Estimates, from a fitted model

Table. ML-estimated static dielectric constant.
CeSnCl5 | 13
Ba₂Tb₀.₉₇Yb₀.₀₃NbCe₀.₀₁₈O₆.₀₃₆ [I4/m, No. 87] | 41
BaGa2O4 | 11
MgPbS2O6 | 14
Nb₂Ba₅O₁₅P₂ | 14
Cd₃TmEu₆As₇ | 19
ZnCa₂Si₂S₇ | 10
BeGaTeO₅H | 9